The numbers that follow are not calculations or measurements: all are machine-learned estimates of what the specified method would give. Some random noise has been added.

Modelling a layer of Ga(010) on a substrate of rutile-structured TiO₂(110) with an amount of P equivalent to 0.56 ML sandwiched between them (remark: not checked against measurements) with ML-estimated r2SCAN, one finds that the work of separation is 0.59 J/m2.
When an interface holding a sheet density of 1.0e15 P atoms per cm² between Sn(100) and Si-terminated Ti₃SiC₂(0001) (remark: not checked against measurements) is treated with ML-estimated r2SCAN, the impurity-modified work of separation is 0.1 J/m2.
At the ML-estimated r2SCAN level, the relaxed separation work (lower of the values for leaving the impurity on the film or on the substrate) for a film of CuAu(101) on tetragonal zirconia-structured HfO₂(101) with a sheet density of 5.6e14 B atoms per cm² at the interface (remark: not checked against measurements) is about 0.8 J/m2.
The binding energy Eb (energy released on pairing) for neutral defects that ML-estimated HSE06 assigns to S in an interstitial position paired with a vanadium-on-Si substitution in zinc blende SiGe (F4̄3m, cubic, modeled as an ordered alloy) is 2.0 eV.
The ML-estimated r2SCAN prediction for the work of adhesion (energy per area to part the interface into relaxed surfaces, leaving the impurity where the energy is lower) of a layer of Rh(111) on a substrate of Ti-terminated Ti₃SiC₂(0001) with 1.2e15 H atoms per square centimetre sandwiched between them (remark: not checked against measurements) is 2.5 J/m2.
Estimated complex binding energy for neutral pair from neutral constituents (positive = bound) for a vacancy of Ga next to Se on As's site in zinc-blende GaAs (F-43m) (ML-estimated HSE06): 2.2 eV.
Next is an interface holding an amount of C equivalent to 0.83 ML between Pd(001) and baddeleyite-structured HfO₂(1̄11) (remark: not checked against measurements), where ML-estimated r2SCAN puts the relaxed separation work (lower of the values for leaving the impurity on the film or on the substrate) at 0.22 J/m2.
